# Learned estimates of DFT results for known or invented materials (not first-principles results)

According to ML-r2SCAN, Zr3P2 (P4/mbm) has a reflectance (λ = 633 nm) of 56.0 %.